Machine-learning estimates, not calculations

Calculations on silicon-vacancy-assisted migration of silicon-site selenium in silicon (space group Fd-3m, #227) (diamond-cubic, 2- charge state) with surrogate r²SCAN yield a migration barrier of 1.71 eV.
Calculations on a beryllium–antimony defect pair (Be_Si–Sb_C) in 4H-silicon carbide (space group P6_3mc, #186) with estimated HSE06 yield a binding energy (positive if they attract) (between neutral defects) of 5.26 eV.
With surrogate HSE06, we obtain for Cu on Si's site next to a vacancy of O in α-quartz SiO2 (space group P3221) a binding energy (positive if they attract) (Cu_Si(-2) + v_O(0) → Cu_Si–v_O(-2)) of 2.71 eV.
Calculations on a scandium–zinc defect pair (Sc_Hf–Zn_Hf) in ordered Hf0.5Zr0.5O2 (space group Pc, #7) (ordered alloy) with ML-HSE06 (remark: shallow levels aren't counted) yield a transition level above valence band (0/-1) of 0.99 eV.